A fitted model's guesses for known or invented materials (not first-principles results):

## monoclinic BaAgScSe3 (P21/m), Sr_Ag center
ML-r2SCAN+rVV10 with HSE06 band edges results
remark: further charges may be stable
(+/0) charge transition level above the VBM: 1.39 eV

## cubic Ca4Sb6O19 (I23), Cl_O center
ML-r2SCAN with HSE06 band edges results
remark: further charges may be stable
(+/0) charge transition level above the VBM: 3.63 eV

## cubic SrLa2O4 (Fd-3m), Pd_La center
ML-r2SCAN with HSE06 band edges results
remark: further charges may be stable
(+/0) charge transition level above the VBM: 1.65 eV

## orthorhombic HgCd2Te3 (Cmc21), In_Cd center
ML-HSE06 results
remark: further charges may be stable
(+/0) charge transition level above the VBM: 1.06 eV

## orthorhombic MgZnS2 (Pmn21), Zn_S center
ML-DD-RSH-CAM results
remark: further charges may be stable
(+/0) charge transition level above the VBM: 3.09 eV

## cubic K8Mg2InP29 (F-43m), Sn_In center
ML-HSE06 results
remark: further charges may be stable
(+/0) charge transition level above the VBM: 1.50 eV

## orthorhombic BaGaO(BO3) (Ccc2), O_i center
ML-HSE06 results
remark: further charges may be stable
(+/0) charge transition level above the VBM: 1.29 eV

## tetragonal BaSm2PtO5 (P4/mbm), La_Ba center
ML-r2SCAN with HSE06 band edges results
remark: further charges may be stable; 4f levels left out
(+/0) charge transition level above the VBM: 2.98 eV

## tetragonal InAsS4 (I-4), S_i center
ML-r2SCAN+rVV10 with HSE06 band edges results
remark: further charges may be stable
(+/0) charge transition level above the VBM: 0.68 eV

## monoclinic Ca2Zn2As3 (C2/m), As_Zn center
ML-HSE06 results
remark: further charges may be stable
(+/0) charge transition level above the VBM: 0.28 eV

## monoclinic Ba2GaAg5S6 (C2/m), Ba_Ag center
ML-HSE06 results
remark: further charges may be stable
(+/0) charge transition level above the VBM: 1.98 eV

## monoclinic NaCaSiO3(OH) (P21), N_O center
ML-r2SCAN with HSE06 band edges results
remark: further charges may be stable
(+/0) charge transition level above the VBM: 1.76 eV

## tetragonal Cd2SnGeP4 (I-4), As_Sn center
ML-r2SCAN with HSE06 band edges results
remark: further charges may be stable
(+/0) charge transition level above the VBM: 1.17 eV

## Sc6WO12 (R-3), interstitial H
ML-r2SCAN with HSE06 band edges results
remark: further charges may be stable
(+/0) charge transition level above the VBM: 3.71 eV

## Mg2Si2As3P (C2), Eu on Mg's site
ML-r2SCAN with HSE06 band edges results
remark: further charges may be stable
(+/0) charge transition level above the VBM: 0.49 eV

## tetragonal BeGa2Se4 (P4122), Ga_i center
ML-r2SCAN with HSE06 band edges results
remark: further charges may be stable
(+/0) charge transition level above the VBM: 1.58 eV

## YSc(AsO4)2 (I-4m2), W on As's site
ML-DD-RSH-CAM results
remark: further charges may be stable
(+/0) charge transition level above the VBM: 5.47 eV

## ScAl7N8 (Cm), Ti on Al's site
ML-DD-RSH-CAM results
remark: further charges may be stable
(+/0) charge transition level above the VBM: 3.73 eV

## SrAu2O4 (I41/a), N on O's site
ML-DD-RSH-CAM results
remark: further charges may be stable
(+/0) charge transition level above the VBM: 0.82 eV

## chalcopyrite-ordered InGaAs2, O_In center
ML-r2SCAN+rVV10 with HSE06 band edges results
remark: further charges may be stable
(+/0) charge transition level above the VBM: 0.35 eV

## rhombohedral LiSbF6 (R-3), Pd_F center
ML-HSE06 results
remark: further charges may be stable
(+/0) charge transition level above the VBM: 3.91 eV

## monoclinic As2OS2 (P21/c), Ca_As center
ML-HSE06 results
remark: further charges may be stable
(+/0) charge transition level above the VBM: 0.53 eV

## monoclinic CsTaO3 (C2/m), O_i center
ML-r2SCAN with HSE06 band edges results
remark: further charges may be stable
(+/0) charge transition level above the VBM: 1.22 eV

## AlAs (F-43m), Be on Al's site
ML-HSE06 results
remark: further charges may be stable
(+/0) charge transition level above the VBM: 0.01 eV